Properties predicted by machine learning (not simulated directly).

Hf6Ga2Cu4H5 (#65) was studied in ML-r²SCAN, where its ΔEf equals -0.42 eV/atom.
Hf4C3F2 (#164) was studied in ML-r²SCAN, where its predicted bandgap energy equals 0.00 eV.